# Properties predicted by machine learning for materials that may not exist (not first-principles results)

We ran ML-HSE06 with spin–orbit coupling on the Ge/AlGaAs (75% Al) heterojunction on GaSb(001) (remark: this method failed a lab check) and found that its VBO (Ge relative to Al0.75Ga0.25As) is 0.9 eV.

When the InAlAs (31.25% In)/In0.0625Al0.6875Ga0.25As heterojunction on GaAs(001) is calculated with ML-HSE06 with spin–orbit coupling (remark: this method failed a lab check), the VBO (In0.3125Al0.6875As relative to In0.0625Al0.6875Ga0.25As) is 0.1 eV.

We ran ML-HSE06 with spin–orbit coupling on In0.1875Al0.6875Ga0.125As0.375P0.625/Al0.0625Ga0.9375As0.8125P0.1875 on GaAs0.1875P0.8125(001) (remark: this method failed a lab check) and found that its VBO (In0.1875Al0.6875Ga0.125As0.375P0.625 relative to Al0.0625Ga0.9375As0.8125P0.1875) is -0.6 eV.

We ran ML-HSE06 with spin–orbit coupling on the InGaAs (25% In)/In0.125Al0.875As0.25P0.75 heterojunction on GaAs(001) (remark: this method failed a lab check) and found that its VBO (In0.25Ga0.75As relative to In0.125Al0.875As0.25P0.75) is 0.9 eV.

We ran ML-HSE06 with spin–orbit coupling on the In0.8125Ga0.1875As0.375P0.625/AlAsSb (87.5% Sb) heterojunction on InP0.875Sb0.125(001) (remark: this method failed a lab check) and found that its VBO (In0.8125Ga0.1875As0.375P0.625 relative to AlAs0.125Sb0.875) is -0.5 eV.

We ran ML-HSE06 with spin–orbit coupling on the SiSn (3.125% Sn)/Ge heterojunction on GaAs(001) (remark: this method failed a lab check) and found that its VBO (Si0.96875Sn0.03125 relative to Ge) is -0.6 eV.

When the SiSn (6.25% Sn)/SiGe (62.5% Ge) heterojunction on Si(001) is calculated with ML-HSE06 with spin–orbit coupling (remark: this method failed a lab check), the VBO (Si0.9375Sn0.0625 relative to Si0.375Ge0.625) is -0.4 eV.

We ran ML-HSE06 with spin–orbit coupling on the InGaN (12.5% In)/InGaN (25% In) heterojunction on Al0.1875Ga0.8125N(0001) (remark: this method failed a lab check) and found that its VBO (In0.125Ga0.875N relative to In0.25Ga0.75N) is -0.1 eV.

We ran ML-HSE06 with spin–orbit coupling on GaSb/In0.5625Al0.4375As on InP(001) (remark: this method failed a lab check) and found that its VBO (GaSb relative to In0.5625Al0.4375As) is 1.1 eV.

We ran ML-HSE06 with spin–orbit coupling on the GaAsP (6.25% P)/InGaP (25% In) heterojunction on Al0.5Ga0.5P(001) (remark: this method failed a lab check) and found that its VBO (GaAs0.9375P0.0625 relative to In0.25Ga0.75P) is 0.6 eV.

When the AlGaAs (25% Al)/AlAsP (18.75% P) heterojunction on GaAs(110) is calculated with ML-HSE06 with spin–orbit coupling (remark: this method failed a lab check), the VBO (Al0.25Ga0.75As relative to AlAs0.8125P0.1875) is 0.5 eV.

When the GaAsP (25% P)/AlAs heterojunction on InAs0.4375P0.5625(001) is calculated with ML-HSE06 with spin–orbit coupling (remark: this method failed a lab check), the VBO (GaAs0.75P0.25 relative to AlAs) is 0.5 eV.

We ran ML-HSE06 with spin–orbit coupling on the SiGe (31.25% Ge)/SiSn (12.5% Sn) heterojunction on Si0.5Ge0.5(001) (remark: this method failed a lab check) and found that its VBO (Si0.6875Ge0.3125 relative to Si0.875Sn0.125) is -0.1 eV.

When the InGaAs (25% In)/In0.125Al0.875As0.1875Sb0.8125 heterojunction on InAs(001) is calculated with ML-HSE06 with spin–orbit coupling (remark: this method failed a lab check), the VBO (In0.25Ga0.75As relative to In0.125Al0.875As0.1875Sb0.8125) is 0.1 eV.

When the In0.625Ga0.375As0.875Sb0.125/GaAsSb (93.75% Sb) heterojunction on GaSb(001) is calculated with ML-HSE06 with spin–orbit coupling (remark: this method failed a lab check), the VBO (In0.625Ga0.375As0.875Sb0.125 relative to GaAs0.0625Sb0.9375) is -0.3 eV.

We ran ML-HSE06 with spin–orbit coupling on the InAlP (75% In)/AlGaSb (68.75% Al) heterojunction on GaSb(001) (remark: this method failed a lab check) and found that its VBO (In0.75Al0.25P relative to Al0.6875Ga0.3125Sb) is -0.6 eV.

We ran ML-HSE06 with spin–orbit coupling on the InAlN (31.25% In)/AlN heterojunction on Al0.375Ga0.625N(10−10) (remark: this method failed a lab check) and found that its VBO (In0.3125Al0.6875N relative to AlN) is 0.7 eV.

When the Ge/SiGe (71.875% Ge) heterojunction on InP(001) is calculated with ML-HSE06 with spin–orbit coupling (remark: this method failed a lab check), the VBO (Ge relative to Si0.28125Ge0.71875) is 0.2 eV.

We ran ML-HSE06 with spin–orbit coupling on Ge/Hg0.125Zn0.6875Cd0.1875S on GaAs(110) (remark: this method failed a lab check) and found that its VBO (Ge relative to Hg0.125Zn0.6875Cd0.1875S) is 1.9 eV.

We ran ML-HSE06 with spin–orbit coupling on the AlAs0.375P0.375Sb0.25/InAlP (50% In) heterojunction on Ge(110) (remark: this method failed a lab check) and found that its VBO (AlAs0.375P0.375Sb0.25 relative to In0.5Al0.5P) is 0.6 eV.

We ran ML-HSE06 with spin–orbit coupling on the In0.375Ga0.625As0.875Sb0.125/Al0.5Ga0.5As0.375Sb0.625 heterojunction on InP(110) (remark: this method failed a lab check) and found that its VBO (In0.375Ga0.625As0.875Sb0.125 relative to Al0.5Ga0.5As0.375Sb0.625) is -0.2 eV.

When In0.1875Ga0.8125P/Al0.4375Ga0.5625As0.3125P0.6875 on GaAs(110) is calculated with ML-HSE06 with spin–orbit coupling (remark: this method failed a lab check), the VBO (In0.1875Ga0.8125P relative to Al0.4375Ga0.5625As0.3125P0.6875) is 0.1 eV.

We ran ML-HSE06 with spin–orbit coupling on the ZnCdS (50% Zn)/Si heterojunction on GaAs(110) (remark: this method failed a lab check) and found that its VBO (Zn0.5Cd0.5S relative to Si) is -1.5 eV.

When the SiGe (50% Ge)/AlAsP (87.5% P) heterojunction on GaAs(001) is calculated with ML-HSE06 with spin–orbit coupling (remark: this method failed a lab check), the VBO (Si0.5Ge0.5 relative to AlAs0.125P0.875) is 1.1 eV.